Estimates from a network trained on simulations for real and hypothetical materials (not first-principles results)

[ML-r2SCAN+rVV10] a-Zr–Ti–Ta–O (12.2 at.% Zr, 11.8 at.% Ti, 8 at.% Ta and 68 at.% O) (remark: a learned potential made the glass): E-modulus = 118 GPa
[ML-DFT-r2SCAN] Ba2CdBi6Ta6O27 (Immm): predicted band gap E_g = 2.81 eV
[ML-r2SCAN+rVV10] a-GeSiSe (atomic ratio Ge:Si:Se = 6:28:66) (remark: a learned potential made the glass): density = 3.38 g cm⁻³
[ML-r2SCAN+rVV10 with HSE06 band edges] Im-3m W(100) on C2/m Gd3BiO3(20-1) (remark: this method failed a lab check; 4f levels left out): Schottky barrier Φ_n = 0.85 eV
[ML-DFT-HSE06] Sr3Ru3RhF21 (P-1): predicted band gap E_g = 2.33 eV
[ML-DFT-r2SCAN] CrO (Pnnm): formation energy = -1.85 eV atom⁻¹
[ML-HSE06 with spin–orbit coupling] In0.6875Al0.3125As/In0.75Al0.25As on In0.375Ga0.625As(001) (remark: this method failed a lab check): CBO (In0.75Al0.25As − In0.6875Al0.3125As) = -0.09 eV
[ML-r2SCAN+rVV10] a-Zn–B–O (27.3 at.% Zn, 18.2 at.% B and 54.5 at.% O) (remark: a learned potential made the glass): energy of formation from the elements = -2.03 eV atom⁻¹